Machine-learning estimates, not calculations

4H-SiC, Ti on Si's site next to interstitial Na by surrogate HSE06 → reaction energy gain for Ti_Si(0) + Na_i(+1) → Ti_Si–Na_i(+1) 0.35 eV
α-Al2O3, H_i-Na_i pair by surrogate HSE06 → pair binding energy (H_i(+1) + Na_i(+1) → H_i–Na_i(+2)) -0.12 eV
2H-MoS2, nearest-neighbor pair of substitutional Te on the S sublattice and a K atom occupying a Mo site by ML-predicted HSE06 → binding energy, neutral complex from neutral partners 0.61 eV
CuAu-type InGaAs2, O on the As sublattice as a nearest neighbour of the H interstitial, an ordered alloy by ML-predicted HSE06 → binding energy (positive if they attract) (O_As(+1) + H_i(+1) + 2 e⁻ → O_As–H_i(0)) 0.88 eV
zinc-blende SiGe, O on Ge's site next to P on Ge's site, an ordered alloy by surrogate HSE06 → binding energy with pair and constituents neutral 0.84 eV
α-quartz SiO2, Ag at a site normally held by Si and the Hf_Si substitutional defect side by side by ML-predicted HSE06 → binding energy (positive if they attract) (Ag_Si(0) + Hf_Si(0) → Ag_Si–Hf_Si(0)) 0.78 eV
zinc-blende GaP [F-43m], nearest-neighbour pair of Se occupying one P site and a single Li atom replacing Ga by ML-predicted HSE06 → binding energy at E_F = the conduction band's bottom 1.23 eV
zinc-blende GaAs [F-43m], Mo_Ga-Y_Ga complex by estimated HSE06 → binding energy evaluated at the conduction band's bottom 0.1 eV